# Learned estimates of DFT results for known or invented materials (not first-principles results)

[ML-r2SCAN+rVV10] Y6GaSe4S in C2/m: formation energy = -1.95 eV per atom
[ML-r2SCAN] monoclinic Na2CeK2Se4 in C2/m, #12: formation energy = -1.58 eV per atom